ML estimates for possibly hypothetical materials (not simulated directly).

formula & symmetry & method & result \\
\hline
Rb3Cr2I9 & P6_3/mmc & ML-r²SCAN+U+rVV10 & largest spin magnetic moment in an atom-centered sphere 3.17 μB \\
IrSO & P3m1 & ML-r²SCAN+rVV10 & minimum plasma frequency 2.88 eV \\